Note: every value here is a machine-learned estimate of the named method's result; none was calculated or measured. Some random noise has been added.

[ML-estimated r2SCAN] The segregation energy (minimum dopant energy over interface sites minus its energy within the semiconductor) for interstitial Cr located at the SiGe(110)/V boundary (remark: an idealized interface) is -2.6 eV.
The value we adopt for the ML-estimated r2SCAN segregation energy per atom (most stable interface position minus a position inside the semiconductor) of one S atom in an interstitial position where Nb3Ge meets Ge(110) (remark: an idealized interface) is -1.7 eV.
As for SiGe, ordered as zinc blende (the real alloy is random) with the Cr_Ge substitutional defect sitting right next to a single C atom replacing Si, the complex binding energy (sum of the two neutral formation energies minus that of the neutral pair) with ML-estimated HSE06 comes out at 0.95 eV.
In ML-estimated HSE06, the neutral-pair binding energy (positive when the pair is more stable than its separate neutral parts) associated with the Mo_i defect and a single C atom replacing O side by side in Sc2O3 is 5.2 eV.
